{"formula": "monolayer PtSe2 on VN(100)", "xc": "ML-r2SCAN+rVV10", "unrelaxed interfacial cleavage energy [J m⁻²]": 0.8}
{"formula": "single-layer PtTe2/Pd(100)", "xc": "ML-r2SCAN+rVV10", "unrelaxed interfacial cleavage energy [J m⁻²]": 2.1}
{"formula": "single-layer HfS2/Ni(111)", "xc": "ML-r2SCAN+rVV10", "unrelaxed interfacial cleavage energy [J m⁻²]": 1.3}
{"formula": "monolayer ZrS3 on Re(10-10)", "xc": "ML-r2SCAN+rVV10", "unrelaxed interfacial cleavage energy [J m⁻²]": 4.9}
{"formula": "monolayer α-In2Se3 (tetrahedral In down) on Sn(100)", "xc": "ML-r2SCAN+rVV10", "unrelaxed interfacial cleavage energy [J m⁻²]": 0.3}
{"formula": "single-layer PtS2/Ag(100)", "xc": "ML-r2SCAN+rVV10", "unrelaxed interfacial cleavage energy [J m⁻²]": 0.9}
{"formula": "monolayer arsenene on Td-WTe2", "xc": "ML-r2SCAN+rVV10", "unrelaxed interfacial cleavage energy [J m⁻²]": 0.3}
{"formula": "single-layer Bi2Se3/Mo(111)", "xc": "ML-r2SCAN+rVV10", "unrelaxed interfacial cleavage energy [J m⁻²]": 4.4}
{"formula": "single-layer HfS2/Ir(111)", "xc": "ML-r2SCAN+rVV10", "unrelaxed interfacial cleavage energy [J m⁻²]": 1.4}
{"formula": "single-layer SnSe/VS2", "xc": "ML-r2SCAN+rVV10", "unrelaxed interfacial cleavage energy [J m⁻²]": 0.4}
{"formula": "single-layer PtTe2/As(0001)", "xc": "ML-r2SCAN+rVV10", "unrelaxed interfacial cleavage energy [J m⁻²]": 0.3}
{"formula": "monolayer PdS2 on Ag(111)", "xc": "ML-r2SCAN+rVV10", "unrelaxed interfacial cleavage energy [J m⁻²]": 0.8}
{"formula": "monolayer BiOCl on Y(10-10)", "xc": "ML-r2SCAN+rVV10", "unrelaxed interfacial cleavage energy [J m⁻²]": 5.3}
{"formula": "single-layer ZrSe2/Ag(100)", "xc": "ML-r2SCAN+rVV10", "unrelaxed interfacial cleavage energy [J m⁻²]": 0.9}
{"formula": "single-layer MoSSe (S side down)/Zr(10-10)", "xc": "ML-r2SCAN+rVV10", "unrelaxed interfacial cleavage energy [J m⁻²]": 3.7}
{"formula": "single-layer WSSe (Se side down)/Au(110)", "xc": "ML-r2SCAN+rVV10", "unrelaxed interfacial cleavage energy [J m⁻²]": 0.7}